tetragonal ScGaBi2 (P-4, #81) by ML-r2SCAN -> mean imaginary part of the interband dielectric function from 800 to 2500 nm 37.8
tetragonal YScGa6 (P4/mmm, #123) by ML-r2SCAN -> CIELAB lightness 87.7
tetragonal MgHgZn2Se4 (I-42m, #121) by ML-r2SCAN+rVV10 and r2SCAN -> electron-polaron mass m_pol 0.140 m_0
hexagonal Cu3Pa7O19 (P6_3/m, #176) by ML-r2SCAN+U -> valence-band hole effective mass within the ab plane 5.7 m_0
Sr9Fe16Ge3Ir8 (R3m) by ML-r2SCAN -> imaginary dielectric function ε_2 (interband only) at 0.5 eV 41.3
monoclinic La3W4Ge4 (C2/m, #12) by ML-r2SCAN -> R at λ = 450 nm 48.6 %
orthorhombic AlGa2BiO6 (Ama2, #40), at 300 kelvin by ML-r2SCAN+U -> median free path ℓ of the phonons that carry heat 32.6 nm
tetragonal PaZr2O2 (I4/mmm, #139) by ML-r2SCAN+rVV10 -> tensile modulus 230 GPa
tetragonal Mn4Fe3Rh (I4/mmm, #139) by ML-r2SCAN -> unscreened Drude ħω_p 3.28 eV
Sc3Ga2Sb2Pd4Pt4 (Fm-3m) by ML-r2SCAN -> DOS at E_F with SOC 0.408 per eV per atom
monoclinic C15H10MnO7 (C2/c, #15) by ML-r2SCAN+rVV10 -> total magnetic moment per atom 0.007 μB/atom
orthorhombic K2MoO4 (Pnma, #62) by ML-HSE06 -> below-bandgap Fresnel reflectance 0.0524